{"compound": "orthorhombic RbDy2CuS4", "space_group": "Cmcm", "method": "ML-r²SCAN", "enthalpy of formation [eV per atom]": -1.93}
{"compound": "amorphous Fe0.8Si0.09B0.11", "method": "ML-r²SCAN", "remark": "a learned potential made the glass", "energy of formation [eV per atom]": 0.01}